Machine-learning estimates, not calculations

At the ML-predicted HSE06 level, Na on Hf's site next to Ta on Hf's site in monoclinic HfO2 (space group P21/c) (remark: shallow levels aren't counted) shows a (2-/3-) charge transition level above the VBM of 5.26 eV.